Estimated by a model fitted to DFT

compound & functional & remark & interfacial work of separation [J/m²] \\
\hline
Pmmn Cu$_3$Al(100) on R-3 MnTiO$_3$(0001) & surrogate r²SCAN+rVV10 & this method failed a lab check: work of separation & 1.24 \\
Im-3m Ta(110) on Fm-3m Ir$_2$P(111) & surrogate r²SCAN+rVV10 & - & 4.89 \\
Pnma CoB(001) on R-3 MnTiO$_3$(0001) & surrogate r²SCAN+rVV10 & this method failed a lab check: work of separation & 1.73 \\
P4$_2$/m PdS(001) on Fm-3m SnTe(100) & surrogate r²SCAN+rVV10 & - & 1.01 \\
P2$_1$/m ZrS$_3$(001) on R-3c NaNO$_3$(10-11) & surrogate r²SCAN+rVV10 & - & 0.18 \\
R-3m RbPrSe$_2$(10-14) on P-43m Cu$_3$NbS$_4$(110) & surrogate r²SCAN+rVV10 & - & 0.73 \\
RuAl(110) on top of PtSi(011) & surrogate r²SCAN+rVV10 & this method has passed no lab check, and failed one on pairs that react & 3.14 \\
Pm-3m CoGa(110) on Pnma NdGaO$_3$(100) & surrogate r²SCAN+rVV10 & this method failed a lab check: work of separation & 1.38 \\
Fd-3m Ge(100) on P63/mmc YSF(10-10) & surrogate r²SCAN+rVV10 & - & 0.66 \\